* (100)-oriented Y3Sn2Si4 surface (P21/c): ML-r2SCAN meta-GGA workfunction 4.35 eV
* Tl2NaYI6 (Pbcn): ML-r2SCAN meta-GGA estimated bandgap 3.33 eV
* (100)-oriented Ba2SmInSe5 surface (Cmc21): ML-r2SCAN+rVV10 (remark: 4f levels left out) E_vac − E_VBM 5.02 eV
* melt-quenched amorphous Ge0.21Sb0.35S0.44: ML-r2SCAN+D3 (remark: a learned potential made the glass) energy of formation -0.12 eV/atom
* Na3SF (Pm-3m), carriers: electrons: ML-HSE06 with spin-orbit coupling where it matters me* 0.34 m_0
* CuZn (110)/ZrO2 (100) (polar orthorhombic hafnia structure) interface: ML-r2SCAN+rVV10 with HSE06 band edges Schottky barrier height for electrons 1.30 eV
* ZrVGaC (P63mc): ML-r2SCAN meta-GGA heat of formation -0.68 eV/atom
* BaB2O4 (C2/m): ML-r2SCAN+rVV10 bulk modulus K 68 GPa
* H3C3N (P21): ML-r2SCAN+rVV10 rigidity modulus 5.2 GPa
* Mn3CrO12 (P-1), (001) surface: ML-r2SCAN+U+rVV10 surface energy 0.16 J m⁻²
* largely disordered Si3Al on amorphous Al2O3: ML-r2SCAN meta-GGA (remark: a learned potential made the glass; this method failed a lab check) metal gate effective work function 3.77 eV
* Sb (0001)/ZrO2 (100) (polar orthorhombic hafnia structure) interface: ML-r2SCAN+rVV10 (remark: this method failed a lab check) separation work 0.38 J m⁻²
* Gd3MnAl15Cr8 (P3): ML-r2SCAN meta-GGA rigidity modulus 69 GPa
* Ta2Se–1L-Bi2Te3 interface: ML-r2SCAN+rVV10 with HSE06 band edges (remark: this method failed a lab check) Schottky barrier height for electrons -0.73 eV
* LaW3O8 (P-1): ML-r2SCAN+U me* 3.6 m_0
* Lu2CoGe2 (C2/m): ML-r2SCAN meta-GGA bulk modulus K 102 GPa
* PaSb2 (R32): ML-PBEsol + SOC electron-phonon resistivity at 300 K 83 uOhm cm
* melt-quenched amorphous Si0.45Ta0.29P0.26O2.27: ML-r2SCAN+rVV10 (remark: a learned potential made the glass) formation energy E_f -2.78 eV/atom
* NbVCSe2 (P3m1): ML-r2SCAN+rVV10 bulk modulus K 70 GPa
* Be2GaPN4 (P1): ML-HSE06 hybrid DFT ε∞ 4.39
* Sr2InRuO6 (P1): ML-HSE06 hybrid DFT estimated bandgap 2.39 eV
* CdS0.4375Se0.5625/In0.25Al0.75As0.1875Sb0.8125 on GaP(001): ML-HSE06 + SOC (remark: this method failed a lab check) electron barrier from CdS0.4375Se0.5625 into In0.25Al0.75As0.1875Sb0.8125 0.44 eV
* Ta3Y on a-HfSiO4: ML-r2SCAN meta-GGA (remark: a learned potential made the glass) unrelaxed W_sep 2.44 J m⁻²
* melt-quenched amorphous Sn0.24Te0.64S0.12: ML-r2SCAN+rVV10 (remark: a learned potential made the glass) formation energy E_f -0.04 eV/atom
* MnAu2S4 (C2/m): ML-r2SCAN meta-GGA estimated bandgap 0.00 eV
* Cs3CaAs2FeO8 (P-4): ML-HSE06 hybrid DFT estimated bandgap 3.93 eV
* δ-NbN (100)/ScS (100) interface: ML-r2SCAN+rVV10 (remark: this method failed a lab check) ideal work of separation (W_sep) 1.29 J m⁻²
* (112)-oriented Ta6Ti3Te2S3 surface (P21/m): ML-r2SCAN+rVV10 workfunction 3.73 eV
* Zn0.0625Mg0.9375S0.75Se0.25/In0.25Al0.75As on Ge(001): ML-HSE06 + SOC (remark: this method failed a lab check) hole barrier from Zn0.0625Mg0.9375S0.75Se0.25 into In0.25Al0.75As -1.99 eV
* ZrN on GaN(10-10): ML-r2SCAN with HSE06 band edges (remark: this method failed a lab check) Schottky barrier height for electrons 0.53 eV
* BiCuSnS4 (Imma): ML-r2SCAN, quasi-harmonic to first order direction-averaged linear expansion coefficient αL(300 K) computed with the r2SCAN functional 12.7 ×10⁻⁶ K⁻¹
* Ag2ZnTiS4 (P21), missing Ag atom (v_{Ag}): ML-r2SCAN with HSE06 band edges (remark: further charges may be stable) (+1/0) donor level above the valence band 0.08 eV